{"compound": "tetragonal TiNi4Zn3", "space_group": "I4/mmm", "system": "(114) surface", "method": "ML-r2SCAN", "adsorption energy E_ads of O at the r2SCAN level [eV]": -1.4}
{"compound": "orthorhombic Ga2Al2Zn", "space_group": "Immm", "system": "(001) surface", "method": "ML-RPBE", "E_ads(C) from RPBE [eV]": 3.4}
{"compound": "rhombohedral V3Ir3Al2", "space_group": "R3m", "system": "(0001) surface", "method": "ML-RPBE", "E_ads(H) from RPBE [eV]": -0.4}
{"compound": "Fe2CoAu", "space_group": "F-43m", "system": "(110) surface", "method": "ML-RPBE", "E_ads(H) from RPBE [eV]": -0.4}